Crystal  Space group  Case  Functional  Remark  Transition level ε(0/-) measured from the VBM [eV]
In₃PO₄  No. 173  Mg(In)  ML-r2SCAN with HSE06 band edges  further charges may be stable  0.72
Mg₃SeS₂  No. 71  Li(Mg)  ML-r2SCAN with HSE06 band edges  further charges may be stable  0.28
gallium monoarsenide  No. 216  Rh(Ga)  ML-r2SCAN with HSE06 band edges  further charges may be stable  0.81
RbHfS₂F  No. 11  Nb(Hf)  ML-HSE06  further charges may be stable  2.50
CaY2ZrO6  R3  N on O's site  ML-DD-RSH-CAM  further charges may be stable  3.51
silicon(IV) selenide  No. 122  Si(Se)  ML-DD-RSH-CAM  further charges may be stable  2.27
Zn5Se4S  R3m  N on S's site  ML-r2SCAN with HSE06 band edges  further charges may be stable  0.10
Sc2ZnS4  Pnma  Li on Zn's site  ML-r2SCAN with HSE06 band edges  further charges may be stable  0.11
CsNaZn₂P₂  No. 164  O(P)  ML-DD-RSH-CAM  further charges may be stable  1.49
Ga5As3S3  Pmm2  Mg on Ga's site  ML-r2SCAN with HSE06 band edges  further charges may be stable  0.43
AgCuCdSiTe4  I-4  B on Si's site  ML-HSE06  further charges may be stable  0.05
BaZn₂(PO₄)₂  No. 14  Li(Zn)  ML-r2SCAN with HSE06 band edges  further charges may be stable  1.87
YBS₃O₁₂  No. 15  Be(B)  ML-r2SCAN with HSE06 band edges  further charges may be stable  1.87
cadmium(II) telluride  No. 186  Li(Cd)  ML-HSE06  further charges may be stable  0.07
calcium metaantimonate  No. 162  Te(Sb)  ML-HSE06  further charges may be stable  4.17
Ca₂Pt₃O₈  No. 166  C(O)  ML-r2SCAN with HSE06 band edges  further charges may be stable  1.70